Surrogate-model predictions

ML-HSE06 run on zinc-blende BAs, Cr at an interstitial site and an interstitial As atom on neighbouring sites finished: E_B (neutral) = 1.84 eV
ML-predicted HSE06 run on 4H-SiC, defect pair of an interstitial sodium atom and a vanadium substitutional on silicon finished: binding energy E_b (neutral defects, positive = bound) = 2.1 eV